Surrogate-model predictions

When a film of rhombohedral PdCoO2(01-12) on fcc Au(110) is calculated with surrogate r2SCAN+rVV10, the work of separation W_sep is 1.58 J/m2.
When a film of hexagonal NiSb(10-11) on cubic CuI(100) is calculated with surrogate r2SCAN+rVV10 (remark: this method failed a lab check: work of separation), the work of separation W_sep is 0.99 J/m2.
We ran surrogate r2SCAN+rVV10 on Pm-3m SrZrO3(100) on R-3m Ba3V2O8(0001) and found that its work of separation W_sep is 0.72 J/m2.
When Y(0001)/TiO2-ended BaTiO3(001) (cubic perovskite structure) is calculated with surrogate r2SCAN+rVV10 (remark: this method failed a lab check: a work of adhesion's change between two substrates), the work of separation W_sep is 3.05 J/m2.
We ran surrogate r2SCAN+rVV10 on a film of fcc Co(111) on hexagonal CdS(0001)B (remark: this method failed a lab check: work of separation) and found that its work of separation W_sep is 2.17 J/m2.
When a film of L12 VIr3(110) on monoclinic La2Si2O7(011) is calculated with surrogate r2SCAN+rVV10 (remark: this method failed a lab check: work of separation), the work of separation W_sep is 1.62 J/m2.
We ran surrogate r2SCAN+rVV10 on a film of orthorhombic CuTe(001) on tetragonal TiAl3(101) and found that its work of separation W_sep is 1.2 J/m2.
When AgMg(110)/BaO(001) (rock salt structure) is calculated with surrogate r2SCAN+rVV10 (remark: this method failed a lab check: a work of adhesion's change between two substrates), the work of separation W_sep is 0.84 J/m2.
We ran surrogate r2SCAN+rVV10 on Pm-3m LaMg(100) on Fm-3m Rb2PtCl6(110) (remark: this method failed a lab check: work of separation) and found that its work of separation W_sep is 2.86 J/m2.
We ran surrogate r2SCAN+rVV10 on Fm-3m HgPo(110) on Fd-3m Si(110) (remark: this method failed a lab check: work of separation) and found that its work of separation W_sep is 1.78 J/m2.
We ran surrogate r2SCAN+rVV10 on a film of cubic MgPd(111) on hexagonal Ti2AlC(0001) and found that its work of separation W_sep is 3.5 J/m2.
We ran surrogate r2SCAN+rVV10 on Hf(0001)/RhSi(110) (FeSi structure) (remark: this method has passed no lab check, and failed one on pairs that react) and found that its work of separation W_sep is 3.94 J/m2.
When a film of cubic Ir(100) on cubic NaCl(110) is calculated with surrogate r2SCAN+rVV10 (remark: this method failed a lab check: work of separation), the work of separation W_sep is 0.72 J/m2.
When Pm-3m HoRh(110) on P63/mmc La(0001) is calculated with surrogate r2SCAN+rVV10, the work of separation W_sep is 2.31 J/m2.
We ran surrogate r2SCAN+rVV10 on a film of hexagonal TaSi2(0001) on trigonal CaMg2N2(0001) (remark: this method failed a lab check: work of separation) and found that its work of separation W_sep is 1.55 J/m2.
When a film of cubic YH2(111) on hexagonal Sm(0001) is calculated with surrogate r2SCAN+rVV10, the work of separation W_sep is 1.83 J/m2.
We ran surrogate r2SCAN+rVV10 on AgMg(110) on Sn-ended Zr2SnC(0001) (211 MAX structure) (remark: this method has passed no lab check, and failed one on pairs that react) and found that its work of separation W_sep is 1.96 J/m2.
When a film of orthorhombic PtSi(100) on cubic ThN(110) is calculated with surrogate r2SCAN+rVV10, the work of separation W_sep is 3.01 J/m2.
We ran surrogate r2SCAN+rVV10 on a film of D03 Fe3Al(100) on δ-UO3(100) (remark: this method failed a lab check: work of separation) and found that its work of separation W_sep is 2.77 J/m2.
We ran surrogate r2SCAN+rVV10 on a film of monoclinic Nb2O5(100) on rhombohedral Al6Ge5(10-11) and found that its work of separation W_sep is 1.52 J/m2.
When Ce(111) on ZrO2(100) (polar orthorhombic hafnia structure) is calculated with surrogate r2SCAN+rVV10 (remark: this method failed a lab check: a work of adhesion's change between two substrates), the work of separation W_sep is 2.06 J/m2.
We ran surrogate r2SCAN+rVV10 on a film of monoclinic TaSe3(001) on cubic CdSe(110) (remark: this method failed a lab check: work of separation) and found that its work of separation W_sep is 0.3 J/m2.
When a film of monoclinic Ni3Sn4(001) on tetragonal BiOI(001) is calculated with surrogate r2SCAN+rVV10 (remark: this method failed a lab check: work of separation), the work of separation W_sep is 0.41 J/m2.
When Hf(0001)/Si-ended W5Si3(110) (W5Si3 structure) is calculated with surrogate r2SCAN+rVV10 (remark: this method has passed no lab check, and failed one on pairs that react), the work of separation W_sep is 3.69 J/m2.
We ran surrogate r2SCAN+rVV10 on P42/mnm CoGa3(001) on F-43m TiPtGe(100) (remark: this method failed a lab check: work of separation) and found that its work of separation W_sep is 3.09 J/m2.
We ran surrogate r2SCAN+rVV10 on a film of hexagonal Y5Ge3(10-10) on orthorhombic Hf3AlN(010) and found that its work of separation W_sep is 3.27 J/m2.
When a film of orthorhombic Pd7Se4(110) on trigonal MgO2H2(0001) is calculated with surrogate r2SCAN+rVV10 (remark: this method failed a lab check: work of separation), the work of separation W_sep is 0.51 J/m2.
When a film of tetragonal Nb5Te4(110) on monoclinic Hf2Te(001) is calculated with surrogate r2SCAN+rVV10, the work of separation W_sep is 1.29 J/m2.
When Al3Sc(111)/Ta-ended TaN(10−11) (tungsten carbide structure) is calculated with surrogate r2SCAN+rVV10 (remark: this method has passed no lab check, and failed one on pairs that react), the work of separation W_sep is 3.31 J/m2.
When a film of hexagonal Ti(10-10) on fcc Cu(100) is calculated with surrogate r2SCAN+rVV10, the work of separation W_sep is 4.06 J/m2.
When Rh(111)/CaTiO3(001) (orthorhombic perovskite structure) is calculated with surrogate r2SCAN+rVV10 (remark: this method failed a lab check: a work of adhesion's change between two substrates), the work of separation W_sep is 1.29 J/m2.
When a film of cubic TiRu(110) on cubic Li2Se(111) is calculated with surrogate r2SCAN+rVV10 (remark: this method failed a lab check: work of separation), the work of separation W_sep is 0.8 J/m2.